Estimates for ideal, clean interfaces

MAX-phase V2GaC(0001)/body-centered cubic Na(100) stack | ML-r²SCAN+rVV10 | work of separation 1.45 J/m²
orthorhombic Gd3NbO7(111)/orthorhombic CsS(011) stack | ML-r²SCAN+rVV10 | work of separation 0.97 J/m²
Fm-3m Ca(111) on I4/mcm CsN3(100) | ML-r²SCAN+rVV10 (remark: this method failed a lab check: work of separation) | work of separation 0.63 J/m²
B2 ThTe(110)/rhombohedral La4Ti3O12(10-14) stack | ML-r²SCAN+rVV10 (remark: this method failed a lab check: work of separation) | work of separation 1.6 J/m²
tetragonal MoO2(100)/orthorhombic Pd2B(101) stack | ML-r²SCAN+rVV10 | work of separation 1.73 J/m²
hexagonal Ru(10-10)/FeB-type TiB(001) stack | ML-r²SCAN+rVV10 | work of separation 5.36 J/m²
Cu3Au-type VIr3(100)/fcc Cu(111) stack | ML-r²SCAN+rVV10 | work of separation 4.36 J/m²
trigonal PtSe2(0001)/zinc-blende BN(110) stack | ML-r²SCAN+rVV10 (remark: this method failed a lab check: work of separation) | work of separation 0.32 J/m²
Cmcm CaAg(010) on Fm-3m LaH2(111) | ML-r²SCAN+rVV10 | work of separation 0.79 J/m²
P-6m2 MoC(10-10) on P2/c ScTaO4(110) | ML-r²SCAN+rVV10 (remark: this method failed a lab check: work of separation) | work of separation 1.14 J/m²
tetragonal SnO2(110)/cubic CdSe(110) stack | ML-r²SCAN+rVV10 | work of separation 0.52 J/m²
tetragonal FePt(101)/cubic BP(100) stack | ML-r²SCAN+rVV10 (remark: this method failed a lab check: work of separation) | work of separation 3.2 J/m²
antifluorite Be2C(111)/orthorhombic Ca2Sn(100) stack | ML-r²SCAN+rVV10 | work of separation 0.72 J/m²
hexagonal NiSb(10-10)/hexagonal TlInS2(0001) stack | ML-r²SCAN+rVV10 (remark: this method failed a lab check: work of separation) | work of separation 0.48 J/m²
P6/mmm YSi2(10-10) on Pm-3m Pd3Sn(100) | ML-r²SCAN+rVV10 | work of separation 4.69 J/m²
Sr(111)/BaO-terminated cubic perovskite-structured BaTiO3(001) interface | ML-r²SCAN+rVV10 (remark: this method failed a lab check: a work of adhesion's change between two substrates) | work of separation 0.44 J/m²